1. Li<sub>3</sub>Al<sub>12</sub>In<sub>12</sub>Fe<sub>10</sub>Ag<sub>3</sub>(001) surface in I4/mmm, No. 139: ML-r2SCAN E<sub>vac</sub> − E<sub>F</sub> 3.73 eV
2. KCu<sub>32</sub>Ag<sub>6</sub>(10-14) surface in R3, No. 146: ML-r2SCAN E<sub>vac</sub> − E<sub>F</sub> 3.86 eV
3. ScAg<sub>3</sub>Al<sub>2</sub>(10-10) surface in P6/mmm, No. 191: ML-r2SCAN E<sub>vac</sub> − E<sub>F</sub> 4.05 eV
4. BaFe3Ge2 in P63/mmc, (0001) surface: ML-r2SCAN E<sub>vac</sub> − E<sub>F</sub> 2.02 eV